Rough figures, taken from calculations and perturbed at random

formula	symmetry	case	method	remark	result
wurtzite GaN	P63mc	S on N's site next to interstitial F	approximate HSE	the host may rearrange around S_N–F_i(+2); F_i can rearrange into a lower defect	binding energy (positive if they attract) (S_N(+1) + F_i(+1) → S_N–F_i(+2)) -0.12 eV
monoclinic ordered Hf0.5Zr0.5O2	No. 7	Hf-site Y neighboring Hf-site Ti (Y_Hf–Ti_Hf), modeled as an ordered alloy	approximate HSE	-	binding energy (positive if they attract) (Ti_Hf(-2) + Y_Hf(-1) → Ti_Hf–Y_Hf(-3)) -0.56 eV